Estimated by a model fitted to DFT

- ZrPtGe(001) [Pnma]/Bi$_{2}$Te$_{3}$(0001) [R$\bar{3}$m]: ML-estimated r2SCAN+rVV10 (remark: this method failed a lab check: work of separation) W$_{sep}$ 1.09 J/m2
- I4/mmm TiGa3(101) on Fm-3m ThN(100): ML-estimated r2SCAN+rVV10 W$_{sep}$ 1.85 J/m2
- Pm-3m Mg3NF3(100) on P63mc KSnAs(10-10): ML-estimated r2SCAN+rVV10 W$_{sep}$ 0.65 J/m2
- PdSi(011) [Pnma]/ScAl$_{3}$(100) [Pm$\bar{3}$m]: ML-estimated r2SCAN+rVV10 W$_{sep}$ 2.42 J/m2
- SrPd$_{2}$(100) [Fd$\bar{3}$m]/FeNi(100) [P4/mmm]: ML-estimated r2SCAN+rVV10 W$_{sep}$ 2.68 J/m2
- Nb$_{5}$Se$_{4}$(110) [I4/m]/Os(0001) [P6$_{3}$/mmc]: ML-estimated r2SCAN+rVV10 W$_{sep}$ 2.46 J/m2
- P-6m2 LiPd(0001) on Pnma SnSe(100): ML-estimated r2SCAN+rVV10 (remark: this method failed a lab check: work of separation) W$_{sep}$ 1.29 J/m2
- Er(10$\bar{1}$0) [P6$_{3}$/mmc]/CdCN$_{2}$(01$\bar{1}$2) [R$\bar{3}$m]: ML-estimated r2SCAN+rVV10 (remark: this method failed a lab check: work of separation) W$_{sep}$ 2.54 J/m2
- Sm$_{2}$O$_{2}$Se(01$\bar{1}$1) [P$\bar{3}$m1]/La$_{2}$O$_{2}$Se(01$\bar{1}$1) [P$\bar{3}$m1]: ML-estimated r2SCAN+rVV10 W$_{sep}$ 1.31 J/m2
- Ge$_{2}$ON$_{2}$(110) [Cmc2$_{1}$]/SrCaSn(001) [Pnma]: ML-estimated r2SCAN+rVV10 W$_{sep}$ 2.14 J/m2
- LaMg$_{3}$(100) [Fm$\bar{3}$m]/W(111) [Pm$\bar{3}$n]: ML-estimated r2SCAN+rVV10 W$_{sep}$ 3.39 J/m2
- Ta$_{3}$N$_{5}$(001) [Cmcm]/FeAs$_{2}$(001) [Pnnm]: ML-estimated r2SCAN+rVV10 W$_{sep}$ 1.82 J/m2
- ZrB$_{12}$(111) [Fm$\bar{3}$m]/WN(0001) [P$\bar{6}$m2]: ML-estimated r2SCAN+rVV10 W$_{sep}$ 6.84 J/m2
- ZrRu(100) [Pm$\bar{3}$m]/TiIr$_{3}$(100) [Pm$\bar{3}$m]: ML-estimated r2SCAN+rVV10 W$_{sep}$ 5.36 J/m2
- P4/nmm SnO(001) on P-4m2 CdZnTe2(001) [zincblende (100)]: ML-estimated r2SCAN+rVV10 W$_{sep}$ 0.28 J/m2
- I-4 Cu2ZnSnS4(001) on P63mc ZnO(11-20): ML-estimated r2SCAN+rVV10 W$_{sep}$ 1.28 J/m2
- Sm$_{2}$O$_{2}$S(0001) [P$\bar{3}$m1]/Pd$_{3}$P$_{2}$S$_{8}$(0001) [P$\bar{3}$m1]: ML-estimated r2SCAN+rVV10 W$_{sep}$ 0.26 J/m2
- LuIr$_{2}$(111) [Fd$\bar{3}$m]/SrGeTeO$_{6}$(0001) [P312]: ML-estimated r2SCAN+rVV10 (remark: this method failed a lab check: work of separation) W$_{sep}$ 1.99 J/m2
- Li(111) [Im$\bar{3}$m]/Co(111) [Fm$\bar{3}$m]: ML-estimated r2SCAN+rVV10 W$_{sep}$ 2.15 J/m2
- Yb(100) [Fm$\bar{3}$m]/Al(100) [Fm$\bar{3}$m]: ML-estimated r2SCAN+rVV10 W$_{sep}$ 1.94 J/m2
- CuPd(110)/Ni$_{2}$B(112) interface: ML-estimated r2SCAN+rVV10 (remark: this method has passed no lab check, and failed one on pairs that react) W$_{sep}$ 3.85 J/m2
- RuSi(110) [P2$_{1}$3]/LaCuOS(102) [P4/nmm]: ML-estimated r2SCAN+rVV10 W$_{sep}$ 1.41 J/m2
- MnS(100) [Fm$\bar{3}$m]/CuGaS$_{2}$(110) [I$\bar{4}$2d]: ML-estimated r2SCAN+rVV10 W$_{sep}$ 0.7 J/m2
- GeO$_{2}$(100) [P4$_{2}$/mnm]/FeAs$_{2}$(010) [Pnnm]: ML-estimated r2SCAN+rVV10 W$_{sep}$ 0.6 J/m2